- interface of Si0.5625Ge0.40625Sn0.03125 with Si1−xGex (x = 0.5), coherently strained to (001)-oriented Si: ML-HSE06+SOC (remark: this method failed a lab check) electron barrier from the first layer into the second 0.0 eV
- interface of InxAl1−xAs (x = 0.1875) with AlAs1−xSbx (x = 0.6875), coherently strained to (001)-oriented InP: ML-HSE06+SOC (remark: this method failed a lab check) electron barrier from the first layer into the second 0.2 eV
- Al0.75Ga0.25As0.5625Sb0.4375/CdS0.625Se0.1875Te0.1875 on InP(001): ML-HSE06+SOC (remark: this method failed a lab check) electron barrier from the first layer into the second -1.0 eV
- interface of AlxGa1−xP (x = 0.125) with In0.125Al0.75Ga0.125P, coherently strained to (001)-oriented GaP: ML-HSE06+SOC (remark: this method failed a lab check) electron barrier from the first layer into the second -0.4 eV
- interface of GaN with GaAs, coherently strained to (0001)-oriented GaN: ML-HSE06+SOC (remark: this method failed a lab check) electron barrier from the first layer into the second -0.2 eV
- interface of ZnSe with GaAs1−xPx (x = 0.375), coherently strained to (110)-oriented GaAs: ML-HSE06+SOC (remark: this method failed a lab check) electron barrier from the first layer into the second 0.1 eV
- interface of Si1−xGex (x = 0.6875) with Si1−xGex (x = 0.53125), coherently strained to (001)-oriented ZnSe: ML-HSE06+SOC (remark: this method failed a lab check) electron barrier from the first layer into the second -0.1 eV
- interface of In0.1875Al0.3125Ga0.5As with InxGa1−xAs (x = 0.1875), coherently strained to (001)-oriented GaAs: ML-HSE06+SOC (remark: this method failed a lab check) electron barrier from the first layer into the second -0.3 eV
- interface of In0.3125Ga0.6875As0.5625Sb0.4375 with Si1−xGex (x = 0.5625), coherently strained to (110)-oriented GaAs: ML-HSE06+SOC (remark: this method failed a lab check) electron barrier from the first layer into the second 0.1 eV
- interface of ZnS1−xTex (x = 0.5) with InxGa1−xAs (x = 0.1875), coherently strained to (001)-oriented GaAs: ML-HSE06+SOC (remark: this method failed a lab check) electron barrier from the first layer into the second -0.7 eV
- In0.3125Ga0.6875Sb/In0.0625Al0.9375Sb on InP(001): ML-HSE06+SOC (remark: this method failed a lab check) electron barrier from the first layer into the second 0.1 eV
- interface of GaSb with AlP1−xAsx (x = 0.625), coherently strained to (001)-oriented InAs: ML-HSE06+SOC (remark: this method failed a lab check) electron barrier from the first layer into the second -0.4 eV
- interface of MgS1−xSex (x = 0.6875) with In0.1875Al0.625Ga0.1875As0.375Sb0.625, coherently strained to (001)-oriented Zn0.375Mg0.625Se: ML-HSE06+SOC (remark: this method failed a lab check) electron barrier from the first layer into the second 0.0 eV
- In0.375Ga0.625As0.25Sb0.75/AlSb on InSb(110): ML-HSE06+SOC (remark: this method failed a lab check) electron barrier from the first layer into the second 1.2 eV
- interface of InxGa1−xN (x = 0.25) with In0.125Al0.75Ga0.125N, coherently strained to (0001)-oriented GaN: ML-HSE06+SOC (remark: this method failed a lab check) electron barrier from the first layer into the second 1.2 eV
- In0.625Ga0.375As0.4375P0.5625/In0.375Ga0.625As0.875P0.125 on InP(001): ML-HSE06+SOC (remark: this method failed a lab check) electron barrier from the first layer into the second -0.1 eV
- interface of InxGa1−xAs (x = 0.8125) with In0.1875Al0.8125As0.5Sb0.5, coherently strained to (001)-oriented InAs: ML-HSE06+SOC (remark: this method failed a lab check) electron barrier from the first layer into the second 1.2 eV
- interface of GaAs0.375P0.25Sb0.375 with AlxGa1−xAs (x = 0.625), coherently strained to (110)-oriented InP: ML-HSE06+SOC (remark: this method failed a lab check) electron barrier from the first layer into the second 0.3 eV
- In0.125Al0.8125Ga0.0625As0.0625P0.9375/GaP on In0.5625Al0.4375P(001): ML-HSE06+SOC (remark: this method failed a lab check) electron barrier from the first layer into the second 0.1 eV
- Ge/In0.4375Al0.125Ga0.4375P on Si0.25Ge0.75(001): ML-HSE06+SOC (remark: this method failed a lab check) electron barrier from the first layer into the second 0.2 eV
- interface of CdS with In0.9375Al0.0625As0.6875P0.3125, coherently strained to (001)-oriented MgSe0.5625Te0.4375: ML-HSE06+SOC (remark: this method failed a lab check) electron barrier from the first layer into the second -0.2 eV
- interface of Hg0.5Zn0.5S0.375Se0.625 with In0.25Al0.75As0.875Sb0.125, coherently strained to (001)-oriented InP: ML-HSE06+SOC (remark: this method failed a lab check) electron barrier from the first layer into the second 1.1 eV
- interface of AlSb with HgxCd1−xTe (x = 0.0625), coherently strained to (001)-oriented In0.875Al0.125As: ML-HSE06+SOC (remark: this method failed a lab check) electron barrier from the first layer into the second -0.5 eV
- In0.125Al0.875N/Al0.4375Ga0.5625N on GaN(0001): ML-HSE06+SOC (remark: this method failed a lab check) electron barrier from the first layer into the second -0.1 eV